# A fitted model's guesses for materials that may not exist (not calculations)

Calculations on 49Ta₂O₅–31In₂O₃–20Ga₂O₃ glass (mol%) with ML-r2SCAN (remark: a learned potential made the glass) yield a static dielectric constant of 16.1.

Calculations on amorphous Sb26As11Ge16Te47 with ML-r2SCAN (remark: a learned potential made the glass) yield a static dielectric constant of 37.4.

Calculations on 47MgO–38HfO₂–15ZrO₂ glass (mol%) with ML-r2SCAN (remark: a learned potential made the glass) yield a static dielectric constant of 16.7.

With ML-r2SCAN, we obtain for Sc₀.₉₃Al₀.₀₇O₀.₇₃₄N₀.₅₁ glass (remark: a learned potential made the glass) a static dielectric constant of 22.6.